Machine-learning estimates, not calculations

compound & method & remark & work of separation [J/m2] \\
\hline
Pm-3m LaZn(100) on F-43m BN(110) & ML-estimated r2SCAN+rVV10 & this method failed a lab check: work of separation & 1.76 \\
Ni$_{2}$B(101) (I4/mcm)/Cr$_{3}$C(001) (Pnma) & ML-estimated r2SCAN+rVV10 & - & 5.27 \\
Pm-3m ScAl3(111) on I4/mmm Ba2SnO4(001) & ML-estimated r2SCAN+rVV10 & this method failed a lab check: work of separation & 0.86 \\
Zr$_{5}$Te$_{4}$(100) (I4/m)/CdBr$_{2}$(0001) (P6$_{3}$mc) [4H polytype] & ML-estimated r2SCAN+rVV10 & this method failed a lab check: work of separation & 0.24 \\
NbSb$_{2}$(20$\bar{1}$) (C2/m)/TaRu(101) (P4/mmm) & ML-estimated r2SCAN+rVV10 & - & 3.16 \\
YB$_{6}$(111) covered by Co(0001) & ML-estimated r2SCAN+rVV10 & this method has passed no lab check, and failed one on pairs that react & 3.02 \\
ZnIn$_{2}$Te$_{4}$(100) (I$\bar{4}$)/GdInO$_{3}$(10$\bar{1}$0) (P6$_{3}$cm) & ML-estimated r2SCAN+rVV10 & - & 0.82 \\
CuInS$_{2}$(101) (I$\bar{4}$2d)/RbO(001) (Immm) & ML-estimated r2SCAN+rVV10 & - & 0.37 \\
Nb$_{3}$Al$_{2}$C(100) (P4$_{1}$32)/AgScO$_{2}$(01$\bar{1}$2) (R$\bar{3}$m) & ML-estimated r2SCAN+rVV10 & this method failed a lab check: work of separation & 2.33 \\
Ag(111) (Fm$\bar{3}$m)/Cr$_{3}$C$_{2}$(100) (Pnma) & ML-estimated r2SCAN+rVV10 & - & 2.8 \\
Ta$_{2}$O$_{5}$(110) covered by Cu(001) & ML-estimated r2SCAN+rVV10 & this method failed a lab check: a work of adhesion's change between two substrates & 1.09 \\
VB(010) (Cmcm)/Sc$_{3}$InN(110) (Pm$\bar{3}$m) & ML-estimated r2SCAN+rVV10 & - & 2.49 \\
Pt$_{2}$Te$_{3}$(0001) (R$\bar{3}$m)/Ba$_{2}$ZnN$_{2}$(101) (I4/mmm) & ML-estimated r2SCAN+rVV10 & this method failed a lab check: work of separation & 0.5 \\
Li$_{3}$PO$_{4}$(010) covered by Be(0001) & ML-estimated r2SCAN+rVV10 & this method failed a lab check: a work of adhesion's change between two substrates & 0.66 \\
B-terminated ScB$_{2}$(0001) covered by Ir(111) & ML-estimated r2SCAN+rVV10 & this method has passed no lab check, and failed one on pairs that react & 5.22 \\
Hf(0001) (P6$_{3}$/mmc)/GaN(0001)A (P6$_{3}$mc) & ML-estimated r2SCAN+rVV10 & this method failed a lab check: work of separation & 4.71 \\